Calculated results with some random noise added

When a complex of carbon on the oxygen site and a nitrogen atom occupying an oxygen site in alpha-quartz SiO2 in P3221 is calculated with approximate HSE06 (remark: C_O–N_O(+3) may not be converged; the host may rearrange around C_O–N_O(+3)), the binding energy at E_F = the valence band's top is 2.99 eV.